# Neural-network predictions for materials that may not exist

ML-r²SCAN run on Mg8Cd14In2Hg14S39 [I-4m2] finished: bulk modulus K = 58 GPa
ML-r²SCAN+rVV10 run on HgCdSe2 [F-43m] finished: bulk modulus K = 54 GPa
ML-r²SCAN run on La2ZnSb4 [P-4m2] finished: bulk modulus K = 59 GPa
ML-r²SCAN+rVV10 run on C10H15N5O4 [P21] finished: bulk modulus K = 14.9 GPa
ML-r²SCAN run on Cu2VSe3 [Imm2] finished: bulk modulus K = 61 GPa
ML-r²SCAN run on Ba2TaNbO5N [P4/nmm] finished: bulk modulus K = 190 GPa
ML-r²SCAN run on Ba6Sr4Ga5Ge5 [P63/mmc] finished: bulk modulus K = 33.8 GPa
ML-r²SCAN run on VPd6Zn [P4/mmm] finished: bulk modulus K = 180 GPa